At the ML-r2SCAN+rVV10 level, orthorhombic Na2(NH3)3MgC3N3 (space group Cmc21, no. 36) shows a hole effective mass along the c axis of 5.7 mₑ. According to ML-r2SCAN+rVV10, rhombohedral As2 Cs1 Cu3 K2 (space group R-3m, no. 166) has a hole effective mass along the c axis of 1.06 mₑ. At the ML-r2SCAN+rVV10 level, tetragonal Au2 Li1 Rb1 S2 (space group P-4b2, no. 117) shows a hole effective mass along the c axis of 1.60 mₑ. At the ML-r2SCAN level, orthorhombic Ca2 F11 Po1 Sb1 (space group Imm2, no. 44) shows a hole effective mass along the c axis of 7.7 mₑ. At the ML-r2SCAN level, rhombohedral Cl2 F1 H1 Ra2 (space group R32, no. 155) shows a hole effective mass along the c axis of 6.9 mₑ. According to ML-r2SCAN, Ba2Sr(O2)3 (space group I4/mmm) has a hole effective mass along the c axis of 4.8 mₑ. At the ML-r2SCAN level, Sr2Tl2O5 (space group P21) shows a hole effective mass along the c axis of 1.07 mₑ. According to ML-r2SCAN, trigonal K3 P2 Rb3 (space group P3m1, no. 156) has a hole effective mass along the c axis of 4.6 mₑ. According to ML-r2SCAN+rVV10, Rb10Ta2Os3N20F10 (space group C2/m) has a hole effective mass along the c axis of 8.7 mₑ. At the ML-r2SCAN+rVV10 level, orthorhombic Ag2 Br9 Cs1 Rb2 Tl4 (space group Cmcm, no. 63) shows a hole effective mass along the c axis of 0.88 mₑ. At the ML-r2SCAN+rVV10 level, orthorhombic Ag3 Cl8 Rb1 Zn2 (space group Pbam, no. 55) shows a hole effective mass along the c axis of 4.3 mₑ. According to ML-r2SCAN+rVV10, Cs2RbNa9H12 (space group P1) has a hole effective mass along the c axis of 3.2 mₑ. According to ML-r2SCAN+rVV10, tetragonal Be2 Cd1 Te4 Zn1 (space group I-4, no. 82) has a hole effective mass along the c axis of 0.61 mₑ. At the ML-r2SCAN+rVV10 level, rhombohedral Br4 Cs6 O1 (space group R-3c, no. 167) shows a hole effective mass along the c axis of 23.7 mₑ. At the ML-r2SCAN level, tetragonal As1 F5 O1 Rb2 (space group I4mm, no. 107) shows a hole effective mass along the c axis of 15.5 mₑ. According to ML-r2SCAN, orthorhombic Ag1 H4 Na3 (space group Pmn21, no. 31) has a hole effective mass along the c axis of 1.52 mₑ. According to ML-r2SCAN+rVV10, monoclinic Cs4 Rh1 Ru3 S8 (space group C2/m, no. 12) has a hole effective mass along the c axis of 3.4 mₑ. According to ML-r2SCAN+rVV10, Sr3LaO3Cl3 (space group Pnma) has a hole effective mass along the c axis of 12.3 mₑ. According to ML-r2SCAN, hexagonal Al1 Co1 Se7 Y3 (space group P63, no. 173) has a hole effective mass along the c axis of 1.89 mₑ. According to ML-r2SCAN, BeP10 (space group Cmc21) has a hole effective mass along the c axis of 0.88 mₑ. According to ML-r2SCAN, In7BS12 (space group R-3) has a hole effective mass along the c axis of 2.46 mₑ. At the ML-r2SCAN+U level, RaMoO3 (space group C2221) shows a hole effective mass along the c axis of 3.7 mₑ. According to ML-r2SCAN+U, orthorhombic Cd1 Fe2 O10 P2 (space group Fdd2, no. 43) has a hole effective mass along the c axis of 3.0 mₑ. According to ML-r2SCAN, orthorhombic H16 Hf7 O8 Si1 (space group Imm2, no. 44) has a hole effective mass along the c axis of 1.94 mₑ. At the ML-r2SCAN level, rhombohedral H2 Se1 Sn1 (space group R3m, no. 160) shows a hole effective mass along the c axis of 1.03 mₑ. At the ML-r2SCAN level, K4Cd2PbSn (space group Amm2) shows a hole effective mass along the c axis of 1.99 mₑ. At the ML-r2SCAN+U level, trigonal K1 Ni2 O8 Rb3 (space group P-3m1, no. 164) shows a hole effective mass along the c axis of 22.8 mₑ. According to ML-r2SCAN+rVV10, trigonal Mn1 S6 Se2 W3 (space group P3m1, no. 156) has a hole effective mass along the c axis of 4.1 mₑ. At the ML-r2SCAN+U level, orthorhombic Al3 Bi1 Ni1 O7 (space group Aem2, no. 39) shows a hole effective mass along the c axis of 9.4 mₑ. At the ML-r2SCAN+rVV10 level, hexagonal As3 Br3 Mg12 S2 Te10 (space group P63mc, no. 186) shows a hole effective mass along the c axis of 7.2 mₑ. At the ML-r2SCAN+rVV10 level, orthorhombic Br7 Cs2 Pb1 Tl3 (space group Cmmm, no. 65) shows a hole effective mass along the c axis of 0.52 mₑ. At the ML-r2SCAN level, tetragonal Ca4 Hf3 O10 (space group I4/mmm, no. 139) shows a hole effective mass along the c axis of 2.57 mₑ.